ML-r2SCAN+rVV10 predicts that amorphous (In2O3)0.98(B2O3)0.02 (remark: a learned potential made the glass) has a mass density of 6.8 g/cm3.

ML-r2SCAN+rVV10 predicts that amorphous Cu93Si7 oxide (remark: a learned potential made the glass) has a mass density of 5.4 g/cm3.

ML-r2SCAN+rVV10 gives amorphous Hf70Mg30 oxynitride with 7% N (remark: a learned potential made the glass) a mass density of 8.2 g/cm3.

ML-r2SCAN+rVV10 predicts that amorphous 83TeO2·17ZnO (remark: a learned potential made the glass) has a mass density of 5.5 g/cm3.

ML-r2SCAN+rVV10 gives amorphous Ta63Pb29Al8 oxide (remark: a learned potential made the glass) a mass density of 7.6 g/cm3.

ML-r²SCAN predicts that Co33Fe29Au22Hf16 glass (remark: a learned potential made the glass) has a mass density of 12.1 g/cm3.

ML-r2SCAN+rVV10 gives amorphous 70GeO2·25WO3·5HfO2 (remark: a learned potential made the glass) a mass density of 4.4 g/cm3.

ML-r2SCAN+rVV10 predicts that amorphous 59.7Ta2O5·31.9MgO·8.4K2O (remark: a learned potential made the glass) has a mass density of 6.9 g/cm3.